A (1 0 0) slab of tetragonal ZrIr2Si2 (P4/nmm) was studied in ML-DFT-r2SCAN, where its work function equals 4.6 eV.
Within ML-DFT-r2SCAN, a neutral Ca vacancy in CaTiO3 (R3m) (Ca-rich) is found to have a formation energy of 9.5 eV.